Estimated by a model fitted to DFT

P63/mmc Ta2GaC(0001) on C2/m CoGe(100) by estimated r²SCAN+rVV10 -> work of separation per unit area 4.19 J/m²